| compound | symmetry | functional | remark | result |
|---|---|---|---|---|
| interface of In0.0625Al0.5625Ga0.375As with In0.375Al0.5Ga0.125As0.25P0.75 grown on GaAs(001) | - | ML-HSE06 with spin–orbit coupling | this method failed a lab check | valence band offset (In0.0625Al0.5625Ga0.375As relative to In0.375Al0.5Ga0.125As0.25P0.75) 0.32 eV |
| CoTe2O5 | Pnma | ML-HSE | - | estimated energy gap 3.70 eV |
| RuZn3/CdZnTe2(001) | - | ML-r2SCAN with HSE06 band edges | this method failed a lab check | φ_Bn 0.58 eV |
| monolayer Sb2Te3 on Cu3Au(111) | - | ML-r2SCAN+rVV10 | - | W_ad (unrelaxed) 1.01 J/m² |